These calculated values have been blurred a little, so none is exact

## diamond, B on C's site next to B on C's site
approximate HSE06 results
reaction energy gain for B_C(-1) + B_C(-1) → B_C–B_C(-2): -2.48 eV